| Formula | Space group | System | Theory | Remark | Result |
|---|---|---|---|---|---|
| Ca2MgBiSb | Cmc21 | - | ML-r2SCAN and r2SCAN+rVV10 | - | ε_inf 10.1 |
| AgCuAl2S4 | I-42m | Va_S defect | ML-DD-RSH-CAM | further charges may be stable | (0/-) charge transition level above the VBM 2.31 eV |
| amorphous Al56Si27La14Ta3 oxide | - | - | ML-r2SCAN | a learned potential made the glass | estimated band gap including tail states 4.23 eV |
| KHSi2O5 | Pnma | (100) surface, from the bulk band edges | ML-r2SCAN | - | IP 6.10 eV |
| Zn(10-10)/single-layer SnO contact | - | - | ML-r2SCAN+rVV10 | - | unrelaxed work of separation W_sep 0.36 J m-2 |
| Cs2MnS2 | P-3m1 | - | ML-r2SCAN | without LO-TO splitting | top zone-centre optical mode 310 1/cm |
| CsRhS2 | R-3m | calculated at 300 K | ML-r2SCAN+rVV10 | - | isotopically pure lattice thermal conductivity 9.0 W/m·K |
| Mg4Sn8Se9O3 | Cm | - | ML-r2SCAN+rVV10 | - | m_e* 0.38 mₑ |